Machine-learning estimates for known or invented materials:

formula  space group  functional  plasma frequency ω_p [eV]
BLu4S4  C2/m  ML-r2SCAN  2.68
intermetallic MgCr2Pd8  C2/m  ML-r2SCAN  2.37